ML-r2SCAN gives the (001) facet of holmium copper aluminum silicide (Ho₃Cu₃AlSi₂) [Amm2] a surface energy per unit area of 1.60 J m-2.
ML-r2SCAN predicts that AgGeMn₃Se₆Sr [C2/m] has a predicted Eg of 0.82 eV.